Crystal  Symmetry  Method  E_coh [eV per atom]
Ba₂GdTaO₆  No. 225  ML-r2SCAN  6.7
Sr₄Pd₂Ca₃  No. 12  ML-r2SCAN  2.7
YRh₂Hg  No. 123  ML-r2SCAN+rVV10  4.7
Na11Bi5O11  Cm  ML-r2SCAN+rVV10  3.6
BaTi₂Te₅  No. 13  ML-r2SCAN  3.9
Mg₂InSbN₄  No. 7  ML-r2SCAN  3.9
Y6SbBi2Ca3  C2/m  ML-r2SCAN+rVV10  4.1
PdTiRuO6  Cmmm  ML-r2SCAN  5.2
Ba₃La₂Cu₂  No. 12  ML-r2SCAN  3.1
YbNaB₄  No. 55  ML-r2SCAN  5.0
KBiO₂  No. 9  ML-r2SCAN+rVV10  3.8
NiPt₁₂Al₃  No. 123  ML-r2SCAN  5.8